Surrogate-model predictions

Pm-3m VIr3(110) on Pnnm CaBr2(110) by estimated r2SCAN+rVV10 (remark: this method failed a lab check: work of separation) -> work of separation per unit area 0.69 J/m^2
R-3m KHoS2(10-14) on Fm-3m CaSe(100) by estimated r2SCAN+rVV10 -> work of separation per unit area 1.05 J/m^2
Im-3m W(110) on Pnma GdGaO3(001) by estimated r2SCAN+rVV10 (remark: this method failed a lab check: work of separation) -> work of separation per unit area 2.69 J/m^2
NiSb(101̄0) [P6₃/mmc]/Pt(110) [Fm3̄m] junction by estimated r2SCAN+rVV10 -> work of separation per unit area 3.24 J/m^2
TaN(100) [Fm3̄m]/CdSe(100) [F4̄3m] junction by estimated r2SCAN+rVV10 (remark: this method failed a lab check: work of separation) -> work of separation per unit area 1.1 J/m^2
Pnma TiSi(001) on P63/mmc Hf(10-11) by estimated r2SCAN+rVV10 -> work of separation per unit area 3.58 J/m^2
BN(0001) (layered boron nitride structure)–Cr(110) interface by estimated r2SCAN+rVV10 (remark: this method failed its lab check) -> interface separation energy 1.26 J/m^2
Fddd TiSi2(111) on Fm-3m Al(100) by estimated r2SCAN+rVV10 -> work of separation per unit area 1.91 J/m^2
BeTe(111)B [F4̄3m]/Si(111) [Fd3̄m] junction by estimated r2SCAN+rVV10 -> work of separation per unit area 0.9 J/m^2
Im-3m W(100) on R-3c AlF3(01-12) by estimated r2SCAN+rVV10 (remark: this method failed a lab check: work of separation) -> work of separation per unit area 0.89 J/m^2
PtGe(001) [Pnma]/Ru(101̄0) [P6₃/mmc] junction by estimated r2SCAN+rVV10 -> work of separation per unit area 3.5 J/m^2
TaN(112̄0) [P6̄2m]/YSi₂(001) [I4₁/amd] junction by estimated r2SCAN+rVV10 -> work of separation per unit area 1.77 J/m^2
Ti₅Se₄(110) [I4/m]/Nb₄N₅(100) [I4/m] junction by estimated r2SCAN+rVV10 -> work of separation per unit area 1.69 J/m^2
P42/mnm IrO2(110) on Fm-3m SrCl2(110) by estimated r2SCAN+rVV10 (remark: this method failed a lab check: work of separation) -> work of separation per unit area 1.07 J/m^2
Pd₇Se₄(010) [P2₁2₁2]/RbTmS₂(0001) [R3̄m] junction by estimated r2SCAN+rVV10 (remark: this method failed a lab check: work of separation) -> work of separation per unit area 0.44 J/m^2
VTc(100) [Pm3̄m]/LaOF(100) [P4/nmm] junction by estimated r2SCAN+rVV10 (remark: this method failed a lab check: work of separation) -> work of separation per unit area 1.66 J/m^2